Estimates for ideal, clean interfaces

[surrogate r²SCAN+rVV10] cubic SrCl₂ (111)/rhombohedral SbI₃ (011̄2) interface: work of separation = 0.2 J/m²
[surrogate r²SCAN+rVV10] Fm-3m NbN(100) on Fm-3m Tl2PtCl6(100) (remark: this method failed a lab check: work of separation): work of separation = 0.6 J/m²
[surrogate r²SCAN+rVV10] hexagonal Ru (101̄0)/rhombohedral LiCoO₂ (101̄4) interface (remark: this method failed a lab check: work of separation): work of separation = 2.7 J/m²
[surrogate r²SCAN+rVV10] Fm-3m Pt(100) on Pnma SrNbO3(100): work of separation = 3.8 J/m²
[surrogate r²SCAN+rVV10] orthorhombic ScSi (010)/trigonal CaO₂H₂ (0001) interface (remark: this method failed a lab check: work of separation): work of separation = 0.8 J/m²
[surrogate r²SCAN+rVV10] hexagonal AlB₂ (0001)/cubic Ti₂C (111) interface: work of separation = 7.1 J/m²
[surrogate r²SCAN+rVV10] orthorhombic PtGe₂ (110)/fcc Co (111) interface: work of separation = 2.8 J/m²
[surrogate r²SCAN+rVV10] hexagonal TaSi₂ (0001)/tetragonal Ta₄N₅ (100) interface: work of separation = 2.9 J/m²